Machine-learning estimates, not calculations

1. 2H-tungsten diselenide, (Be_i + Ga_W) complex: ML-estimated HSE06 association energy (isolated defects minus complex) for (Ga_W–Be_i)^0 from Ga_W^-2 + Be_i^+2 2 eV
2. hexagonal germania, (Zn_Ge + P_Ge) complex: surrogate HSE06 association energy (isolated defects minus complex) for (P_Ge–Zn_Ge)^+1 from P_Ge^+1 + Zn_Ge^0 0.71 eV
3. monoclinic zirconium dioxide (space group P21/c), (Ba_Zr + Al_Zr) complex: ML-HSE06 (remark: shallow levels aren't counted) (-1/-3) transition level above the valence band 2.25 eV
4. baddeleyite-type hafnia, (P_Hf + Ca_Hf) complex: estimated HSE06 association energy (isolated defects minus complex) for (Ca_Hf–P_Hf)^-1 from Ca_Hf^-2 + P_Hf^+1 1.05 eV
5. alpha-stannous oxide, (Si_Sn + F_O) complex: ML-predicted HSE06 association energy (isolated defects minus complex) for (F_O–Si_Sn)^+1 from F_O^+1 + Si_Sn^0 0.08 eV
6. calcium fluoride (space group Fm-3m), (Y_Ca + Mn_Ca) complex: estimated HSE06 (remark: shallow levels aren't counted) (+1/0) donor level below the conduction band 2.87 eV
7. SiO2 (space group P3221), Br migration by the interstitial mechanism, α-quartz, charge -1: ML-HSE06 migration barrier 0.27 eV
8. zinc-blende GeSi (space group F-43m), (Ni_i + Pt_Ge) complex, alloy with ordered site occupancy: ML-HSE06 association energy (isolated defects minus complex) for (Pt_Ge–Ni_i)^0 from Pt_Ge^0 + Ni_i^0 0.56 eV